Estimates only: a machine-learned model predicted what each named method would give, and no value below is a calculation or measurement. Some random noise has been added.

Going by surrogate HSE06, the pair binding energy (neutral charge states, negative if unbound) for an interstitial Li atom in the first coordination shell of a single Mn atom replacing Ge in Ge should be 1.4 eV.
Within the surrogate HSE06 approximation, the neutral binding energy (referenced to the two isolated neutral defects, positive if pairing is favoured) for Se substituting for Si paired with P substituting for Ge at nearest-neighbour distance in SiGe, ordered as zinc blende (the real alloy is random) takes the value 1.4 eV.
Within the surrogate HSE06 approximation, the binding energy of the added interstitial for germanium containing an extra Zr atom between lattice sites attached to a vacancy decorated with four B on adjacent substitutional sites (remark: all defects neutral) takes the value 4.9 eV.
The value we adopt for the surrogate HSE06 binding energy (energy released when two neutral defects form a neutral pair) of one Nb atom in an interstitial position and Pd occupying one Ge site side by side in germanium is 1.8 eV.
Applied to Pt at a site normally held by Ge as a nearest neighbour of As occupying one Ge site in germanium, surrogate HSE06 gives the binding energy (cost of moving the two defects far apart, all species neutral) as 1.3 eV.
We report the surrogate HSE06 pair binding energy (neutral charge states, negative if unbound) for a complex of Sn at a site normally held by Ge and one Zr atom in place of a host Si atom at nearest-neighbour separation in SiGe, ordered as zinc blende (the real alloy is random) as about 0.8 eV.
Turning to an interstitial Ta atom in the first coordination shell of interstitial H in silicon, the surrogate HSE06 neutral complex binding energy amounts to 1.9 eV.
The total binding energy for the AsP2V complex in Ge (remark: all defects neutral), according to surrogate HSE06, is about 4.1 eV.
Estimated binding energy (neutral pair relative to its separate neutral parts, positive if bound) for a pair of adjacent defects in silicon comprising Co at an interstitial site and Bi substituting for Si (surrogate HSE06): 0.2 eV.
The surrogate HSE06 binding energy (neutral pair relative to its separate neutral parts, positive if bound) for the nearest-neighbour pair of a vacancy left by a missing Ge atom and Zr occupying one Ge site in SiGe is 3.17 eV.
For the complex formed when an interstitial Zn atom joins a vacancy with one P on neighbouring lattice sites in germanium, the trapping energy (energy released when the neutral cluster binds one more neutral interstitial) at the surrogate HSE06 level of theory is about 4.8 eV.
Evaluating the binding energy of the added interstitial for Cu at an interstitial site added to the Al3V cluster in Ge (remark: all defects neutral) with surrogate HSE06 gives 2.26 eV.
The predicted neutral-state binding energy for the 1NN complex of Sc substituting for Si with the Be_Si substitutional defect in SiGe, ordered as zinc blende (the real alloy is random), using surrogate HSE06, is about 0.65 eV.
